Learned estimates of DFT results for real and hypothetical materials (not first-principles results):

We ran ML-r²SCAN on NbSrRbO4 [P212121] and found that its electron effective mass m* is 1.17 m_e.
We ran ML-r²SCAN on Cu3HoBa2GeB2O10 [P-1] and found that its electron effective mass m* is 0.72 m_e.
When VNb2Ba6Te2O16 [P4/mnc] is calculated with ML-r²SCAN, the electron effective mass m* is 1.65 m_e.
When Sr3Li8Pa2B12Se8O21 [C2/c] is calculated with ML-r²SCAN, the electron effective mass m* is 18.4 m_e.